| compound | method | remark | electron barrier [eV] |
|---|---|---|---|
| ScAl3 on ZnO(000-1) | ML-r²SCAN with HSE06 band edges | this method failed a lab check | -0.13 |
| TiNi2Ga in contact with InGaP2(001) | ML-r²SCAN with HSE06 band edges | this method failed a lab check | 0.66 |
| NbPd3 in contact with O-terminated diamond(100) | ML-r²SCAN with HSE06 band edges | this method failed a lab check | 3.05 |
| ErAu in contact with InAlAs2(001) | ML-r²SCAN with HSE06 band edges | this method failed a lab check; 4f levels left out | 0.22 |
| YB2 in contact with AlGaN2(000-1) | ML-r²SCAN with HSE06 band edges | this method failed a lab check | 0.47 |
| NiP on 4H-SiC(000-1) | ML-r²SCAN with HSE06 band edges | this method failed a lab check | 1.22 |
| ScB12 in contact with Si(100), with interfacial Pt | ML-r²SCAN with HSE06 band edges | this method failed a lab check | 0.45 |
| Hf5Si3 in contact with InGaAs2(110) | ML-r²SCAN with HSE06 band edges | this method failed a lab check | -0.13 |